Estimated by a model fitted to DFT

Task: estimate the estimated HSE result for W<sub>Hf</sub>–Be<sub>i</sub> in polar orthorhombic hafnium oxide (Pca2<sub>1</sub>, #29).
Answer: binding energy E<sub>b</sub> (E<sub>F</sub> = E<sub>v</sub> + E<sub>g</sub>/2, energy released on pairing) 0.02 eV